Learned estimates of DFT results for possibly hypothetical materials.

Compound & Space group & Theory & Refractive index at 589 nm for light polarized along c \\
\hline
Cs₂YbCl₄ & #139 & ML-r²SCAN+rVV10 shifted to the HSE06 gap & 1.69 \\
Y4GaPS9 & Aea2 & ML-r²SCAN shifted to the HSE06 gap & 2.69 \\
Y₄Fe₂O₉ & #14 & ML-r²SCAN shifted to the HSE06 gap+SOC & 2.02 \\
TiBe₈Sn₇As₁₆ & #82 & ML-r²SCAN shifted to the HSE06 gap & 4.11 \\
TlZrF₄ & #123 & ML-r²SCAN shifted to the HSE06 gap & 1.81 \\
PaTlCo₈Sn₃O₂₄ & #143 & ML-r²SCAN+U+rVV10 shifted to the HSE06 gap & 2.60 \\
LiBa2InTe3 & P3m1 & ML-r²SCAN+rVV10 shifted to the HSE06 gap & 2.99 \\
Sr₂MnGeO₆ & #148 & ML-r²SCAN+U shifted to the HSE06 gap & 2.48 \\